Estimates, from a fitted model

For each compound: ML-estimated room-temperature thermal conductivity [W m⁻¹ K⁻¹]; ML-estimated formation enthalpy [eV atom⁻¹]; ML-estimated Debye temperature [K]; ML-estimated bulk modulus [GPa]
CsCuF3 1.28 -2.4 228 30.2
Gd3.72Sc0.28O6 3.98 -3.8 387 137
CrSnTe3 1.20 -0.31 181 33.2
GePbS2 0.84 -0.47 192 40.8
thallium tantalum selenide 0.339 -0.59 104 22.2
Si0.8Sn0.2 28.9 0.02 441 82
Cl4RbY 1.11 -2.5 182 18.4
GeO4PbZn 1.71 -1.7 286 67
Cd2Sn 37.8 -0.01 176 45.9
In2.1Ga0.9S4 1.39 -0.79 240 49.6
SiTe4V4 1.78 -0.52 236 44.9
Na0.21SrBi1.79S3F 0.78 -1.5 215 46.4
K3VSe4 0.87 -1.1 159 17.7
Zn3O10Br2Se4 1.51 -1.2 244 29.8
CsLu(TeO4)2 2.47 -1.9 291 73
Cl2Xe 1.47 -0.16 117 7.7